Rough figures, taken from calculations and perturbed at random.

Q: What is the approximate HSE06 transition level above valence band (-1/-3) for the fluorine-oxygen pair (F_O–O_i) in o-HfO2 (Pca2_1) (remark: F_O–O_i(-1) has rearranged away from the named sites; the host may rearrange around F_O–O_i(-3))? A: about 5.97 eV.
As for the sulfur-fluorine pair (S_C–F_i) in 4H-SiC (P6_3mc), the transition level above valence band (+3/+1) with approximate r2SCAN comes out at about -0.4 eV.
Property: transition level above valence band (0/-1); system: the copper-sulfur pair (Cu_Ga–S_As) in zinc-blende GaAs; approximate HSE06 value: about 0.08 eV.
When the carbon-carbon pair (C_Si–C_Si) in zinc-blende SiC is treated with approximate r2SCAN, the transition level above valence band (+1/0) is about -0.31 eV.
